Predictions of a model fitted to DFT for real and hypothetical materials (not simulated directly):

[ML-RPBE] AuSr (P63/mmc), (10-11) surface: surface energy = 0.40 J/m²
[ML-DFT (r2SCAN)] Mg2MnB6 (Pbam), (041) surface: surface energy = 2.21 J/m²
[ML-DFT (r2SCAN)] PPdCo (Pnma, orthorhombic), (010) facet: surface energy = 1.47 J/m²
[ML-DFT (r2SCAN)] TiSb (Cmcm, orthorhombic), (001) facet: surface energy = 0.99 J/m²
[ML-DFT (r2SCAN)] SrBiBS4 (P2_1/m, monoclinic), (112) facet: surface energy = 0.26 J/m²
[ML-DFT (r2SCAN)] LiNiN (P4_2/mmc, tetragonal), (100) facet: surface energy = 1.06 J/m²
[ML-DFT (r2SCAN)] Ta5Ni2 (P6/mmm, hexagonal), (30-31) facet: surface energy = 2.80 J/m²
[ML-DFT (r2SCAN)] ScNb2Al4 (I4/mmm, tetragonal), (110) facet: surface energy = 1.91 J/m²
[ML-DFT (r2SCAN)] Sc3NbN4 (P2/c), (210) surface: surface energy = 1.47 J/m²
[ML-DFT (PBEsol)] V4N5 (I4/m, tetragonal), (121) facet: surface energy = 1.14 J/m²
[ML-DFT (r2SCAN)] Ca13Ag7Ge3Pd2 (Pnma, orthorhombic), (001) facet: surface energy = 0.71 J/m²
[ML-r2SCAN+rVV10] CsCaCl3F18 (P3), (01-11) surface: surface energy = 0.17 J/m²